Estimates, from a fitted model

For each compound: ML-estimated band gap [eV]; ML-estimated heat conductivity [W/(cm K)]; ML-estimated atomic volume [Å³]; ML-estimated maximum zone-centre phonon frequency [cm⁻¹]; ML-estimated formation enthalpy [eV per atom]
Ba0.8Eu0.2Se = 2.30 0.0178 34 140 -2.31
Er0.05P5Ho0.95 = 0.74 0.0355 19.9 500 -0.63
beta-NaFeO2-type cadmium germanium nitride = 2.23 0.221 13.0 810 -0.14
In0.7Er0.3Se = 1.17 0.0136 27 200 -1.07
Te2Mo0.3W0.7 = 0.27 0.068 25 260 -0.18
Mn2TeS0.15Se0.85 = 2.11 0.0170 25 280 -0.67
P2S6SbTl = 2.30 0.0081 24 570 -0.38
C3I3LiN6Sr4 = 4.05 0.0112 21 1900 -1.11
Ag3As5Rb2S12Sn = 1.97 0.00488 25 400 -0.42
AgKSe3Sn = 1.61 0.00437 29 240 -0.64
Li1.92Ag0.08W2O7 = 3.52 0.0203 12.2 990 -2.26
Ga2Zr0.5Si0.5O5 = 5.50 0.0313 11.4 990 -2.71
GeNd12S20 = 2.54 0.0127 23 350 -2.21
Se0.9S0.1 = 1.96 0.0108 27 370 0.01
Ba2O5Y2 = 4.85 0.0194 17.6 610 -3.48
Sb0.64Bi0.36SeI = 1.45 0.0063 32 210 -0.31
SiN = 3.77 1.01 12.0 1000 -1.19
Cd3In2Hg2S8 = 2.02 0.0137 25 350 -0.60
Ba2LuNbO6 = 3.80 0.0344 14.7 810 -3.43
Li0.4Rb0.6AsSe2 = 1.63 0.0080 28 340 -0.66
In3S6Sc = 1.56 0.0152 22 360 -1.09
Li2CoSn3S7.9O0.1 = 1.37 0.0108 21 400 -0.75
AgB3P2Se10 = 2.11 0.0151 23 780 -0.21
Zn0.79Cd0.21Cu2SnS4 = 1.47 0.0332 20 360 -0.58